Surrogate-model predictions

With ML-estimated HSE06, we obtain for Al in place of one Si atom next to a Ga_Si substitution in silicon a binding energy at E_F = the valence band's top of 0.6 eV.

Calculations on Nb at a site normally held by Hf next to an extra Co atom between lattice sites in monoclinic HfO2 with estimated HSE06 yield a binding energy (positive if they attract) (Fermi level at mid-gap) of -0.09 eV.

Calculations on the Ti_Zr-Ni_i complex in m-ZrO2 with ML-HSE06 yield a binding energy (attraction positive) for Ti_Zr(-1) + Ni_i(-1) → Ti_Zr–Ni_i(-2) of 0.55 eV.

With ML-HSE06, we obtain for substitutional Ge on the Si sublattice next to Na substituting for Si in α-quartz SiO2 [P3221] a binding energy (positive if they attract) (between neutral defects) of 0.54 eV.

With ML-HSE06, we obtain for the In_Be-Li_i complex in wurtzite BeO [P63mc] a neutral complex dissociation energy of 3.4 eV.

With surrogate HSE06, we obtain for interstitial Cr next to interstitial Ni in wurtzite AlN an energy lowering upon pairing, Cr_i(-1) + Ni_i(0) → Cr_i–Ni_i(-1) of 0.84 eV.

With surrogate HSE06, we obtain for an extra C atom between lattice sites and Li occupying one Ga site on neighbouring sites in wurtzite GaN [P63mc] a binding energy (attraction positive) for Li_Ga(-2) + C_i(0) → Li_Ga–C_i(-2) of 1.12 eV.

With ML-HSE06, we obtain for Cl on C's site next to Zn on C's site in 3C-SiC [F-43m] a binding energy with the Fermi level at mid-gap of 2.23 eV.

Calculations on a nearest-neighbor pair of Lu at a Ga site and Ca on the Ga site in zinc-blende GaP with ML-HSE06 yield a binding energy (positive if they attract) (Ca_Ga(-1) + Lu_Ga(0) → Ca_Ga–Lu_Ga(-1)) of -0.06 eV.

Calculations on the Zr-on-Al substitution immediately neighbouring a single Re atom replacing Al in α-Al2O3 [R-3c] with ML-HSE06 yield a binding energy (positive if they attract) (Re_Al(+2) + Zr_Al(+1) → Re_Al–Zr_Al(+3)) of -0.64 eV.

With ML-HSE06, we obtain for a H atom at an interstitial site beside Be in place of one Ga atom in zinc-blende GaAs a reaction energy gain for Be_Ga(-1) + H_i(+1) → Be_Ga–H_i(0) of 0.74 eV.

With surrogate HSE06, we obtain for the 1NN complex of an interstitial Na atom with the C-on-Ge substitution in alpha-quartz GeO2 [P3121] a binding energy (attraction positive) for C_Ge(+1) + Na_i(+1) → C_Ge–Na_i(+2) of 0.05 eV.

Calculations on substitutional P on the Zn site directly beside substitutional Sc on the Zn site in zinc-blende ZnTe with surrogate HSE06 yield a binding energy (positive if they attract) (P_Zn(-1) + Sc_Zn(+1) → P_Zn–Sc_Zn(0)) of 0.63 eV.

Calculations on Ga on In's site next to P on In's site in zinc-blende InP with ML-estimated HSE06 yield a binding energy with the Fermi level at the valence band's top of 0.01 eV.

Calculations on Mo at a site normally held by Ga directly beside an interstitial Cl atom in β-Ga2O3 [C2/m] with ML-predicted HSE06 yield a binding energy of the +1 complex of 0.52 eV.

With ML-predicted HSE06, we obtain for Ga on Mo's site next to interstitial N in molybdenite (MoS2) [P63/mmc] an energy gain upon Ga_Mo(-2) + N_i(0) → Ga_Mo–N_i(-2) of 1.25 eV.

Calculations on a nearest-neighbor pair of niobium at a cerium site and beryllium replacing a cerium atom in fluorite CeO2 with ML-HSE06 yield a binding energy (positive if they attract) (Be_Ce(0) + Nb_Ce(+1) → Be_Ce–Nb_Ce(+1)) of 0.65 eV.

With ML-estimated HSE06, we obtain for the Mn_i defect adjacent to a single Na atom replacing Sr in tetragonal SrTiO3 [I4/mcm] a pair binding energy at total charge +3 of 0.65 eV.

Calculations on a complex of F replacing a Se atom and Zr substituting for W in 2H-WSe2 [P63/mmc] with surrogate HSE06 yield a binding energy (positive if they attract) (between neutral defects) of 2.11 eV.

With ML-predicted HSE06, we obtain for Ta on Zr's site next to a vacancy of O in HfZrO4 [Pc] (an ordered alloy) a binding energy (positive if they attract) (Ta_Zr(+1) + v_O(+2) → Ta_Zr–v_O(+3)) of -0.09 eV.

Calculations on a nearest-neighbor pair of Sn in place of one Ti atom and Sn substituting for Ti in anatase TiO2 [I41/amd] with surrogate HSE06 yield a binding energy (positive if they attract) (Fermi level at the conduction band's bottom) of -0.05 eV.

With surrogate HSE06, we obtain for C at a site normally held by O paired with Fe occupying one Sc site at nearest-neighbour distance in bixbyite Sc2O3 a binding energy (attraction positive) for C_O(-1) + Fe_Sc(-1) → C_O–Fe_Sc(-2) of 0.8 eV.

Calculations on Mn substituting for Al beside Ca on the Al site in zinc-blende AlAs [F-43m] with estimated HSE06 yield a binding energy at E_F = the conduction band's bottom of -0.27 eV.

Calculations on a complex of Be replacing an In atom and a vacant Zn site in InGaZnO4 [P2/m] (an ordered alloy) with surrogate HSE06 yield a binding energy for all-neutral constituents of 1.23 eV.